Estimates for ideal, clean interfaces

ML-predicted r²SCAN+rVV10 predicts that the P6₃/mmc Lu (0001)/Amm2 KNbO₃ (100) interface (remark: this method failed a lab check: work of separation) has a work of separation of 1 J/m². ML-predicted r²SCAN+rVV10 predicts that the P4/mmm TaRu (101)/P-62m SrAs (10-10) interface (remark: this method failed a lab check: work of separation) has a work of separation of 2.13 J/m². ML-predicted r²SCAN+rVV10 gives the Fm-3m Al (100)/I4/mcm CuAl₂ (101) interface a work of separation of 2.03 J/m². ML-predicted r²SCAN+rVV10 predicts that P-3m1 Ti2O(0001) on P-3m1 NiTe2(0001) has a work of separation of 2.72 J/m².